Estimated by a model fitted to DFT

ML-estimated HSE06 run on wurtzite GaN [P63mc], one Mn atom in an interstitial position and interstitial H side by side (remark: shallow levels aren't counted) finished: thermodynamic charge transition level (+2/+1) from the valence band = 1.72 eV
ML-HSE06 run on m-HfO2, F on O's site next to Nb on Hf's site (remark: shallow levels aren't counted) finished: transition level above valence band (+2/+1) = 3.39 eV
estimated HSE06 run on w-AlN, Ge on Al's site next to interstitial Li (remark: shallow levels aren't counted) finished: transition level above valence band (0/-1) = 5.43 eV
ML-predicted HSE06 run on 4H-SiC, nearest-neighbour pair of Al at a site normally held by C and Sn at a site normally held by Si (remark: shallow levels aren't counted) finished: ε(+1/0) referenced to the valence band edge = 0.98 eV
estimated HSE06 run on diamond cubic Si, Cl_i-Li_i pair (remark: shallow levels aren't counted) finished: transition level above valence band (+1/0) = 0.82 eV
ML-predicted HSE06 run on HfZrO4 [Pc], substitutional W on the Zr site with the V_Zr defect as its nearest neighbour, an ordered alloy (remark: shallow levels aren't counted) finished: energy of the -3/-4 transition above the valence band top = 4.35 eV
ML-predicted HSE06 run on monoclinic ZrO2, Ba_Zr-Nb_Zr complex (remark: shallow levels aren't counted) finished: energy of the +2/+1 transition above the valence band top = 0.54 eV
surrogate HSE06 run on B4 ZnO, C_O-Mg_Zn pair (remark: shallow levels aren't counted) finished: +2/+1 thermodynamic level (from VBM) = 0.86 eV